| crystal | functional | remark | electron barrier from the first layer into the second [eV] |
|---|---|---|---|
| junction between InxAl1−xSb (x = 0.5) and InxAl1−xSb (x = 0.125), strained to GaSb (001) | ML-HSE06 + spin-orbit coupling | this method failed a lab check | 0.07 |
| junction between InxAl1−xP (x = 0.75) and Al0.25Ga0.75As0.75P0.25, strained to GaAs (001) | ML-HSE06 + spin-orbit coupling | this method failed a lab check | 0.10 |
| junction between InxAl1−xAs (x = 0.3125) and In0.25Al0.75As0.875P0.125, strained to InP (001) | ML-HSE06 + spin-orbit coupling | this method failed a lab check | -0.03 |
| junction between InxGa1−xAs (x = 0.3125) and InxGa1−xAs (x = 0.5625), strained to GaAs (001) | ML-HSE06 + spin-orbit coupling | this method failed a lab check | -0.12 |
| In0.5625Al0.4375As/In0.3125Al0.6875As0.75Sb0.25 on CdS0.125Se0.875(001) | ML-HSE06 + spin-orbit coupling | this method failed a lab check | 0.39 |
| In0.3125Ga0.6875As0.875Sb0.125/Al0.4375Ga0.5625As on InP(001) | ML-HSE06 + spin-orbit coupling | this method failed a lab check | 0.60 |
| junction between GaAs0.5P0.25Sb0.25 and AlAs, strained to In0.875Al0.125As (001) | ML-HSE06 + spin-orbit coupling | this method failed a lab check | 0.32 |
| ZnTe/GaN on InP(001) | ML-HSE06 + spin-orbit coupling | this method failed a lab check | -1.04 |
| junction between GaP and GaAs, strained to GaAs (001) | ML-HSE06 + spin-orbit coupling | this method failed a lab check | -0.01 |
| junction between Al0.875Ga0.125P0.6875Sb0.3125 and In0.8125Al0.1875As0.875P0.125, strained to GaAs (110) | ML-HSE06 + spin-orbit coupling | this method failed a lab check | -0.24 |
| junction between AlxGa1−xSb (x = 0.4375) and AlAs1−xSbx (x = 0.6875), strained to InP (110) | ML-HSE06 + spin-orbit coupling | this method failed a lab check | -0.01 |
| junction between AlxGa1−xN (x = 0.3125) and In0.0625Al0.875Ga0.0625N, strained to GaN (0001) | ML-HSE06 + spin-orbit coupling | this method failed a lab check | 0.54 |
| junction between ZnO and AlxGa1−xN (x = 0.3125), strained to ZnO (0001) | ML-HSE06 + spin-orbit coupling | this method failed a lab check | 0.66 |
| junction between In0.125Al0.875As0.625Sb0.375 and In0.6875Ga0.3125As0.8125P0.1875, strained to InP (001) | ML-HSE06 + spin-orbit coupling | this method failed a lab check | -0.94 |
| junction between InxAl1−xSb (x = 0.1875) and In0.75Al0.25As0.75P0.25, strained to InP (001) | ML-HSE06 + spin-orbit coupling | this method failed a lab check | -0.56 |
| junction between In0.375Ga0.625As0.8125Sb0.1875 and In0.0625Ga0.9375As0.25Sb0.75, strained to InP (110) | ML-HSE06 + spin-orbit coupling | this method failed a lab check | 0.53 |